Surrogate-model predictions

{"compound": "cubic RuSi(100)/trirutile Bi2MgO6(100) stack", "method": "ML-estimated r2SCAN+rVV10", "work per unit area to separate the interface into two free surfaces [J m-2]": 3.97}
{"compound": "hexagonal Cd(10-11)/rhombohedral ScBO3(10-14) stack", "method": "ML-estimated r2SCAN+rVV10", "remark": "this method failed a lab check: work of separation", "work per unit area to separate the interface into two free surfaces [J m-2]": 0.49}
{"compound": "Fm-3m ScSb(100) on R-3m GaGeTe(0001)", "method": "ML-estimated r2SCAN+rVV10", "remark": "this method failed a lab check: work of separation", "work per unit area to separate the interface into two free surfaces [J m-2]": 0.23}
{"compound": "monoclinic TiO(20-1)/cubic RuAl(110) stack", "method": "ML-estimated r2SCAN+rVV10", "work per unit area to separate the interface into two free surfaces [J m-2]": 3.32}
{"compound": "orthorhombic Ag3Sn(100)/trigonal TiSe2(0001) stack", "method": "ML-estimated r2SCAN+rVV10", "work per unit area to separate the interface into two free surfaces [J m-2]": 0.75}
{"compound": "cubic ScSe(100)/orthorhombic BaTiO3(100) stack", "method": "ML-estimated r2SCAN+rVV10", "remark": "this method failed a lab check: work of separation", "work per unit area to separate the interface into two free surfaces [J m-2]": 2.13}
{"compound": "orthorhombic PtSi(011)/tetragonal CuGaSe2(103) stack", "method": "ML-estimated r2SCAN+rVV10", "remark": "this method failed a lab check: work of separation", "work per unit area to separate the interface into two free surfaces [J m-2]": 1.31}
{"compound": "cubic Ta3Al2C(100)/cubic MgS(100) stack", "method": "ML-estimated r2SCAN+rVV10", "remark": "this method failed a lab check: work of separation", "work per unit area to separate the interface into two free surfaces [J m-2]": 1.33}